Estimates, from a fitted model

For each compound: ML-estimated highest phonon frequency [cm^-1]; ML-estimated formation enthalpy [eV/atom]; ML-estimated thermal conductivity [W/(m K)]; ML-estimated Young modulus [GPa]; ML-estimated bulk modulus B [GPa]
potassium tetrachlorostannate(II), 225 -1.8 0.69 20.0 15.5
SrGeN$_{2}$, 826 -0.79 6.8 129 115
SnTe1.88Se0.12, 189 -0.24 0.91 37.8 29.2
Y$_{2}$ScB$_{6}$C$_{3}$, 1400 -0.61 28.5 278 157
Gd$_{2}$Tm$_{3}$Sc$_{2}$As$_{3}$O$_{18}$, 891 -3.2 2.64 154 138
SmLaO$_{3}$ (Pnma), 587 -3.8 2.13 162 136
Mn$_{2}$Ti$_{3}$O$_{8}$ (P6$_{3}$mc), 721 -2.9 3.44 175 160
Ca$_{2.77}$Sm$_{1.23}$Bi$_{3}$, 189 -1.0 1.40 62 42.4